{"compound": "ordered AuIn₀.₅Al₁.₅", "space_group": "P4̄m2", "method": "ML-DFT-r2SCAN", "lowest plasmon energy ħω_pl [eV]": 13.2}
{"compound": "PdAgAs", "space_group": "P4/nmm", "method": "ML-DFT-r2SCAN", "lowest plasmon energy ħω_pl [eV]": 13.6}
{"compound": "MgCo₃Ba", "space_group": "P4₁2₁2", "method": "ML-DFT-r2SCAN", "lowest plasmon energy ħω_pl [eV]": 9.8}
{"compound": "Pd₂Ru₂Cu₃Ge₄", "space_group": "F4̄3m", "method": "ML-DFT-r2SCAN", "lowest plasmon energy ħω_pl [eV]": 17.5}